Surrogate-model predictions

We ran surrogate HSE06 on Al replacing a Ge atom paired with a C_i interstitial in quartz-type GeO2 and found that its binding energy of the -1 complex is 0.61 eV.
When W in interstitial configuration in charge state +2 in InGaZnO4 (P2/m) (ordered crystalline) is calculated with estimated r2SCAN, the energy barrier for diffusion (excluding formation) is 1.22 eV.
We ran ML-HSE06 on Sr on Ga's site next to interstitial Na in wurtzite GaN (P63mc) and found that its binding energy (positive if they attract) (between neutral defects) is 3.21 eV.
We ran ML-HSE06 on interstitial Co next to interstitial Cu in zircon-type ZrSiO4 (remark: shallow levels aren't counted) and found that its transition level for +3/+2 relative to the VBM is 2.41 eV.
We ran estimated r2SCAN on interstitial F atoms [+1] in rutile TiO2 and found that its rate-limiting migration barrier is 1.58 eV.
When B_Al with a neighbouring V_Al in Al (fcc) is calculated with surrogate r2SCAN, the migration enthalpy is 1.37 eV.
We ran ML-estimated HSE06 on a complex of calcium on the yttrium site and chlorine at an oxygen site in cubic Y2O3 (Ia-3) and found that its E_B (neutral) is 5.17 eV.
When substitutional P on the Ga site with Zn occupying one Ga site as its nearest neighbour in zinc-blende GaAs is calculated with ML-HSE06 (remark: shallow levels aren't counted), the location of ε(+1/0) above the valence band edge is 1.12 eV.
We ran surrogate r2SCAN on interstitial Ba [+2] in Si3N4 (β-phase) and found that its diffusion barrier is 0.2 eV.
When the 1NN complex of the Fe interstitial with the V_O defect in sapphire (Al2O3) is calculated with ML-predicted HSE06 (remark: shallow levels aren't counted), the 0/-1 level relative to the VBM is 7.07 eV.
We ran ML-estimated HSE06 on a boron atom occupying a hafnium site next to a lithium interstitial in HfZrO4 (Pc) (an ordered alloy) (remark: shallow levels aren't counted) and found that its 0/-2 ionization level above the VBM is 4.96 eV.
We ran ML-predicted r2SCAN on diffusing In interstitials in charge state +1 in ZrO2 (P42/nmc) (tetragonal) and found that its hopping barrier for long-range diffusion is 1.63 eV.
When the 1NN complex of the Cu interstitial with the O monovacancy in monoclinic HfO2 (P21/c) is calculated with ML-estimated HSE06 (remark: shallow levels aren't counted), the transition level above valence band (+3/+1) is 3.16 eV.
When vanadium diffusing interstitially in hexagonal La2O3 (net charge 0) is calculated with ML-estimated r2SCAN, the migration barrier is 1.24 eV.
When a single Na atom replacing Sn paired with Nb occupying one Sn site at nearest-neighbour distance in rutile SnO2 is calculated with estimated HSE06 (remark: shallow levels aren't counted), the 0/-1 level, VBM-referenced is 0.86 eV.
We ran estimated HSE06 on a nearest-neighbor pair of Si substituting for O and a Ca_Ga substitution in β-Ga2O3 and found that its binding energy with pair and constituents neutral is 2.24 eV.
When S occupying one C site paired with the Co interstitial at nearest-neighbour distance in diamond is calculated with ML-predicted HSE06, the binding energy of the -1 complex is 2.73 eV.
When the nearest-neighbour configuration of P substituting for O and the S-on-O substitution in α-quartz SiO2 is calculated with ML-HSE06 (remark: shallow levels aren't counted), the energy of the +1/0 transition above the valence band top is 3.67 eV.
When a V_In vacancy beside Li replacing an In atom in c-In2O3 is calculated with ML-predicted HSE06, the binding energy (positive if they attract) (Li_In(0) + v_In(+1) → Li_In–v_In(+1)) is 1.75 eV.
We ran estimated HSE06 on a complex of F replacing an As atom and K on the B site in cubic BAs (F-43m) and found that its energy lowering upon pairing, F_As(0) + K_B(-1) → F_As–K_B(-1) is 3.53 eV.
We ran surrogate HSE06 on the 1NN complex of interstitial Sc with substitutional Te on the O site in bixbyite Sc2O3 and found that its pair binding energy (Te_O(0) + Sc_i(+2) → Te_O–Sc_i(+2)) is 0.59 eV.
When a nearest-neighbor pair of a Cl interstitial and Ni on the B site in c-BN is calculated with ML-estimated HSE06, the binding energy associated with Ni_B(0) + Cl_i(+1) → Ni_B–Cl_i(+1) is 1.12 eV.
When the 1NN complex of the Ga-on-Si substitution with substitutional Te on the Si site in 3C-SiC (F-43m) is calculated with surrogate HSE06, the complex binding energy with E_F at mid-gap is 0.86 eV.
We ran ML-predicted r2SCAN on Ga_int carrying total charge -1 in WS2 (P63/mmc) (bulk 2H) and found that its rate-limiting migration barrier is 1.24 eV.
When the nearest-neighbour pair of an extra Mn atom between lattice sites and the Al_Zn substitutional defect in zinc-blende ZnS is calculated with ML-predicted HSE06, the energy lowering upon pairing, Al_Zn(+1) + Mn_i(+1) → Al_Zn–Mn_i(+2) is -0.34 eV.
When a Sn atom occupying a Ge site next to an extra, interstitial F atom in diamond-cubic Ge (Fd-3m) is calculated with ML-predicted HSE06, the stabilization energy of the pair in Sn_Ge(0) + F_i(-1) → Sn_Ge–F_i(-1) is -0.01 eV.
We ran surrogate HSE06 on Ba on Be's site next to Cl on O's site in wurtzite BeO and found that its complex binding energy for total charge -3 is 1.55 eV.
When the Ta_Si-Cr_i complex in c-Si is calculated with ML-HSE06, the binding energy (Fermi level at the conduction band's bottom) is 0.67 eV.
We ran ML-predicted r2SCAN on silicon migration by the interstitial mechanism in GaP (F-43m) (zinc-blende, charge +2) and found that its energy barrier for diffusion (excluding formation) is 1.19 eV.
When the nearest-neighbour pair of a single O vacancy and one I atom in place of a host O atom in wurtzite ZnO is calculated with ML-HSE06 (remark: shallow levels aren't counted), the ε(+3/+1) − E_V is 1.17 eV.
When vacancy-mediated Mn_Mg (V_Mg partner) carrying total charge +1 in MgO (rock-salt) is calculated with ML-predicted r2SCAN, the migration barrier is 2.94 eV.
We ran surrogate r2SCAN on migration of interstitial W in ZnSe (F-43m) (zinc-blende, charge +1) and found that its long-range migration barrier is 0.96 eV.